# Values estimated by a neural network for possibly hypothetical materials (not first-principles results)

crystal & space group & system & method & surface energy per unit area [J/m²] \\
\hline
Pt & P63/mmc & (11-28) surface & ML-r²SCAN+rVV10 & 2.09 \\